# Machine-learning estimates (not calculations)

[ML-HSE06] gallium selenide (GaSe) (P-6m2), phosphorus incorporated on the selenium sublattice (remark: further charges may be stable): acceptor ionization energy (-1/0) = 0.12 eV
[ML-HSE06] PbZnVO4 (Cmcm), Pb vacancy (remark: further charges may be stable): acceptor ionization energy (-1/0) = 0.47 eV
[ML-HSE06] barium titanium sulfide (Ba3TiS5) (I4/mcm), indium incorporated on the titanium sublattice (remark: further charges may be stable): acceptor ionization energy (-1/0) = 0.22 eV
[ML-r2SCAN with HSE06 band edges] Ca2SiO4 (I4/mmm), molybdenum incorporated on the calcium sublattice (remark: further charges may be stable): acceptor ionization energy (-1/0) = 5.12 eV